Estimated by a model fitted to DFT

monoclinic HfO2 in P21/c, Mg on Hf's site next to interstitial O / ML-estimated HSE (remark: shallow levels aren't counted) / charge-state transition level (−4/−2) referenced to the VBM 3.04 eV